{"formula": "glassy S0.63As0.31Sb0.06", "xc": "ML-r2SCAN+rVV10", "remark": "a learned potential made the glass", "Young's modulus [GPa]": 14.8}
{"formula": "amorphous Ge58Si11Te31", "xc": "ML-r2SCAN+rVV10", "remark": "a learned potential made the glass", "Young's modulus [GPa]": 48.3}
{"formula": "melt-quenched amorphous Ta0.85Zr0.15", "xc": "ML-r2SCAN", "remark": "a learned potential made the glass; the modulus is about 15% above a fully relaxed glass's", "Young's modulus [GPa]": 117}
{"formula": "amorphous In38Si29Sn28Zn5 oxide", "xc": "ML-r2SCAN+rVV10", "remark": "a learned potential made the glass", "Young's modulus [GPa]": 98}
{"formula": "glassy Hf0.31Al0.28Sc0.26Zr0.15O1.73", "xc": "ML-r2SCAN+rVV10", "remark": "a learned potential made the glass", "Young's modulus [GPa]": 145}
{"formula": "glassy Zn0.35In0.28Sn0.27Bi0.1O1.46", "xc": "ML-r2SCAN+rVV10", "remark": "a learned potential made the glass", "Young's modulus [GPa]": 100}
{"formula": "glassy Hf0.61Ta0.19Al0.1Si0.1O2.04", "xc": "ML-r2SCAN+rVV10", "remark": "a learned potential made the glass", "Young's modulus [GPa]": 128}
{"formula": "glassy Se0.66As0.21Hf0.07In0.06", "xc": "ML-r2SCAN+rVV10", "remark": "a learned potential made the glass", "Young's modulus [GPa]": 19.4}
{"formula": "glassy W0.66Te0.3Sb0.04", "xc": "ML-r2SCAN+rVV10", "remark": "a learned potential made the glass", "Young's modulus [GPa]": 83}
{"formula": "amorphous Ba59B41 oxide", "xc": "ML-r2SCAN+rVV10", "remark": "a learned potential made the glass", "Young's modulus [GPa]": 41.2}
{"formula": "amorphous Ta73Fe27 oxide", "xc": "ML-r2SCAN+rVV10", "remark": "a learned potential made the glass", "Young's modulus [GPa]": 90}
{"formula": "amorphous Sb44Se53Te3", "xc": "ML-r2SCAN+rVV10", "remark": "a learned potential made the glass", "Young's modulus [GPa]": 19.6}
{"formula": "glassy Sb0.61Hf0.39", "xc": "ML-r2SCAN+rVV10", "remark": "a learned potential made the glass", "Young's modulus [GPa]": 65}
{"formula": "amorphous Si66Zr25La9 oxynitride with 50% N", "xc": "ML-r2SCAN+rVV10", "remark": "a learned potential made the glass", "Young's modulus [GPa]": 136}
{"formula": "glassy In0.47S0.37Ge0.16", "xc": "ML-r2SCAN+rVV10", "remark": "a learned potential made the glass", "Young's modulus [GPa]": 45.6}
{"formula": "glassy S0.44Li0.33Sb0.23", "xc": "ML-r2SCAN+rVV10", "remark": "a learned potential made the glass", "Young's modulus [GPa]": 30.9}
{"formula": "glassy Ti0.56Nb0.19Bi0.19Si0.06O2", "xc": "ML-r2SCAN+rVV10", "remark": "a learned potential made the glass", "Young's modulus [GPa]": 91}
{"formula": "melt-quenched amorphous Co0.56Al0.27P0.17", "xc": "ML-r2SCAN", "remark": "a learned potential made the glass; the modulus is about 15% above a fully relaxed glass's", "Young's modulus [GPa]": 172}
{"formula": "glassy Se0.69Ge0.22In0.09", "xc": "ML-r2SCAN+rVV10", "remark": "a learned potential made the glass", "Young's modulus [GPa]": 17.3}
{"formula": "glassy W0.8Al0.2Ox", "xc": "ML-r2SCAN+rVV10", "remark": "a learned potential made the glass", "Young's modulus [GPa]": 39.5}
{"formula": "glassy Si0.53La0.47O1.77", "xc": "ML-r2SCAN+rVV10", "remark": "a learned potential made the glass", "Young's modulus [GPa]": 76}
{"formula": "glassy aluminum lanthanum oxynitride (Al0.67La0.33O1.091N0.273)", "xc": "ML-r2SCAN+rVV10", "remark": "a learned potential made the glass", "Young's modulus [GPa]": 114}
{"formula": "glassy Al0.61Nb0.32W0.07O1.93", "xc": "ML-r2SCAN+rVV10", "remark": "a learned potential made the glass", "Young's modulus [GPa]": 107}
{"formula": "melt-quenched amorphous Ga0.71B0.23Cr0.06", "xc": "ML-r2SCAN", "remark": "a learned potential made the glass; the modulus is about 15% above a fully relaxed glass's", "Young's modulus [GPa]": 89}